Rough figures, taken from calculations and perturbed at random

According to approximate HSE06, Ru_i migration in corundum alumina (q = +2) (remark: At the highest saddle the closed shell isn't the lowest electronic state) has a migration energy (E_m) parallel to [0 0 1] of 4.49 eV.
According to approximate HSE06, the complex formed by a fluorine dopant on a carbon site and a vanadium dopant on a silicon site in 4H-silicon carbide (P6_3mc) has an E_bind (positive = bound) for (F_C-vanadium_Si)⁺² from F_C⁺¹ + vanadium_Si⁺¹ of 1.54 eV.
According to approximate r2SCAN, H_i migration in zinc-blende aluminum arsenide (q = -1) has an energy barrier for three-dimensional migration of 0.97 eV.
According to approximate HSE06, N_O-Sn_Hf in monoclinic hafnium oxide (P2_1/c) has an E_bind (positive = bound) for neutral pair from neutral constituents of 0.47 eV.
At the approximate HSE06 level, C on Si's site next to interstitial Cl in diamond cubic Si (Fd-3m) (remark: the host may rearrange around C_Si–Cl_i(0)) shows a (-1/0) acceptor level above the valence band of 1.01 eV.
At the approximate HSE06 level, Ti_Al-Zr_Al in wurtzite aluminum nitride (P6_3mc) shows an E_bind (positive = bound) for (Ti_Al-Zr_Al)⁺¹ from Ti_Al⁰ + Zr_Al⁺¹ of 0.08 eV.
According to approximate HSE06, Nb_Zr-H_i in monoclinic zirconia (P2_1/c) has an E_bind (positive = bound) for (Nb_Zr-H_i)⁺² from Nb_Zr⁺¹ + H_i⁺¹ of -0.41 eV.
According to approximate HSE06, Al_Si-V_O in sinoite (disilicon dinitride oxide) has an E_bind (positive = bound) for neutral pair from neutral constituents of 2.06 eV.